{"compound": "Y(0001) bonded to LaAlO3(10−10)", "method": "ML-r2SCAN+rVV10", "remark": "this method failed a lab check", "separation work [J/m2]": 1.82}
{"compound": "Co(0001) on WSi2(101) (molybdenum disilicide structure)", "method": "ML-r2SCAN+rVV10", "remark": "this method failed a lab check", "separation work [J/m2]": 4.05}
{"compound": "NiAl(110) on TiSi2(001) (C54 structure)", "method": "ML-r2SCAN+rVV10", "remark": "this method failed a lab check", "separation work [J/m2]": 3.11}
{"compound": "Pd(001) bonded to B-terminated TaB2(0001)", "method": "ML-r2SCAN+rVV10", "remark": "this method failed a lab check", "separation work [J/m2]": 4.14}
{"compound": "TiN(001) bonded to Sr-terminated SrSnO3(010)", "method": "ML-r2SCAN+rVV10", "remark": "this method failed a lab check", "separation work [J/m2]": 0.91}
{"compound": "Ta(110) bonded to TiSi(210)", "method": "ML-r2SCAN+rVV10", "remark": "this method failed a lab check", "separation work [J/m2]": 4.02}
{"compound": "Sr(111) bonded to Mg-terminated KMgF3(001)", "method": "ML-r2SCAN+rVV10", "remark": "this method failed a lab check", "separation work [J/m2]": 0.50}
{"compound": "Na(110) on MoN-ended MoN(11−20) (δ-MoN structure)", "method": "ML-r2SCAN+rVV10", "remark": "this method failed a lab check", "separation work [J/m2]": 1.38}
{"compound": "Mo(110) bonded to polar orthorhombic hafnia-structured ZrO2(100)", "method": "ML-r2SCAN+rVV10", "remark": "this method failed a lab check", "separation work [J/m2]": 2.22}
{"compound": "TiAl(101) bonded to Zr-terminated ZrB2(0001)", "method": "ML-r2SCAN+rVV10", "remark": "this method failed a lab check", "separation work [J/m2]": 3.87}
{"compound": "RuAl(110) bonded to ZnF2(100)", "method": "ML-r2SCAN+rVV10", "remark": "this method failed a lab check", "separation work [J/m2]": 0.96}
{"compound": "Li(110) bonded to Pb-terminated PbTiO3(100)", "method": "ML-r2SCAN+rVV10", "remark": "this method failed a lab check", "separation work [J/m2]": 1.06}
{"compound": "Al3Sc(111) bonded to LiNbO3(11−20)", "method": "ML-r2SCAN+rVV10", "remark": "this method failed a lab check", "separation work [J/m2]": 1.39}
{"compound": "Pt(111) bonded to MoSi2(001)", "method": "ML-r2SCAN+rVV10", "remark": "this method failed a lab check", "separation work [J/m2]": 4.79}
{"compound": "Au(001) bonded to Ti-terminated Ti2GaC(0001)", "method": "ML-r2SCAN+rVV10", "remark": "this method failed a lab check", "separation work [J/m2]": 4.45}
{"compound": "Ni(111) on TaSi2(11−21) (C40 structure)", "method": "ML-r2SCAN+rVV10", "remark": "this method failed a lab check", "separation work [J/m2]": 4.44}